Rough figures, taken from calculations and perturbed at random

When the Hf_Zr-F_i complex in baddeleyite (ZrO2) is calculated with approximate HSE06 (remark: Hf_Zr–F_i can rearrange into a lower defect), the transition level below conduction band (0/-1) is 3.68 eV.